None of the values below was calculated or measured; each is a machine-learned estimate of what the named method would yield. Some random noise has been added.

Using estimated r2SCAN, we find that the work of separation after relaxation for Au(111) deposited over H at an areal density of 12.8 nm^-2 on A-type sesquioxide-type La2O3(0001) (remark: not checked against measurements) is 0.3 J/m².
The value we adopt for the estimated r2SCAN impurity-modified work of separation of Ni(111)/tetragonal zirconia-type ZrO2(101) with 0.67 ML of H between film and substrate (remark: not checked against measurements) is 0.1 J/m².
Applied to orthorhombic Si2N2O with a single Sc interstitial sitting right next to an extra Pd atom between lattice sites, estimated HSE06 gives the neutral complex binding energy as 1.9 eV.
For the O vacancy next to Se occupying one O site in β-Ga2O3, we find the estimated HSE06 binding energy (cost of moving the two defects far apart, all species neutral) to be -0.47 eV.
Going by estimated HSE06, the association energy (energy released on pairing, with all species neutral) for an extra Sc atom between lattice sites next to the B-on-Si substitution in silicon should be 1.5 eV.
The estimated HSE06 data give the binding energy for SiGe (F-43m) containing substitutional Bi on the Ge site and one Ta atom in place of a host Ge atom as nearest neighbours (remark: all defects neutral) as 0.57 eV.
For a system consisting of the vacancy-centred Al2V cluster in Si with interstitial Pd attached, the estimated HSE06 trapping energy (energy released when the neutral cluster binds one more neutral interstitial) is 2.9 eV.
As for amorphous Ta0.8Zr0.2O2.4 on SiGe3(001) with a single C interstitial at the interface (remark: an idealized interface; a learned potential made the glass), the segregation energy per dopant atom with estimated r2SCAN comes out at -3.0 eV.
Question: For a defect pair in zinc-blende ZnSe with the C_Se substitutional defect next to a vacant Se site, what is the association energy (energy released on pairing, with all species neutral) in estimated HSE06? Answer: 3.0 eV.
